Surrogate-model predictions

When a TaIr$_3$(111)/Hf(0001) junction is calculated with surrogate r²SCAN+rVV10, the work of interfacial separation is 5.49 J/m².
When a Ni$_3$Sn$_4$(100)/SrTiN$_2$(001) junction is calculated with surrogate r²SCAN+rVV10 (remark: this method failed a lab check: work of separation), the work of interfacial separation is 1.91 J/m².
When a Te$_2$SO$_7$(010)/TiO$_2$(100) (P4$_2$/mnm) junction is calculated with surrogate r²SCAN+rVV10, the work of interfacial separation is 0.32 J/m².
We ran surrogate r²SCAN+rVV10 on a Cr$_3$C$_2$(001)/TbMg(110) junction and found that its work of interfacial separation is 3.21 J/m².
When I-42d CuAlS2(101) on P-3m1 BaMg2Sb2(0001) is calculated with surrogate r²SCAN+rVV10, the work of interfacial separation is 0.7 J/m².
We ran surrogate r²SCAN+rVV10 on a ZrTe$_5$(021)/Ti$_3$Ge(101) junction and found that its work of interfacial separation is 2.08 J/m².
When I-4 InPS4(100) on P42/mnm CoF2(101) is calculated with surrogate r²SCAN+rVV10, the work of interfacial separation is 0.45 J/m².
We ran surrogate r²SCAN+rVV10 on a ZrTe$_3$(10-1)/Rh(110) junction and found that its work of interfacial separation is 2.79 J/m².